Approximate values from a learned model for possibly hypothetical materials:

crystal; symmetry; case; theory; remark; result
Sr3YCrO6; R-3c; -; ML-r2SCAN+U; -; electron band mass 3.3 m_0
CaCsAs; P4/nmm, tetragonal; -; ML-DFT-r2SCAN; -; isotropic average of the lattice thermal conductivity tensor at 300 K without isotopic disorder (phonon Boltzmann equation, r2SCAN meta-GGA) 1.51 W/mK
Ga2Ag4Sr; Cmmm, orthorhombic; (041)-oriented surface; ML-DFT-r2SCAN; -; electron work function 3.73 eV
In0.0625Ga0.9375As0.6875Sb0.3125/In0.9375Al0.0625P heterostructure, pseudomorphic on InP(001); -; -; ML-HSE06 + SOC; this method failed a lab check; VBO (In0.0625Ga0.9375As0.6875Sb0.3125 relative to In0.9375Al0.0625P) 0.78 eV